Approximate values from a learned model for real and hypothetical materials (not simulated directly):

Formula	System	Functional	Enthalpy of solution from the pure element [eV]
bcc niobium	Ti at infinite dilution	ML-r²SCAN	0.20